Machine-learning estimates, not calculations

formula	method	work per unit area to separate the interface into two free surfaces [J/m²]
orthorhombic BaPd(111) with an orthorhombic Ag3Sn(001) overlayer	ML-predicted r²SCAN+rVV10	1.51
P-3m1 Zr5Te6(10-11) on Im-3m Cs(100)	ML-predicted r²SCAN+rVV10	0.7
cubic Ti3InN(110) with a hexagonal NbB2(10-11) overlayer	ML-predicted r²SCAN+rVV10	4.48
orthorhombic CaZrO3(100) with a cubic Si(110) overlayer	ML-predicted r²SCAN+rVV10	1.92